Machine-learning estimates, not calculations

## monoclinic hafnium oxide, carbon–tungsten complex (C_{O}–W_{Hf})
surrogate HSE06 results
Eb (C_{O}⁶⁺ + W_{Hf}²⁺ ⇌ (C_{O}-W_{Hf})⁸⁺, energy cost of separating the pair): -2.31 eV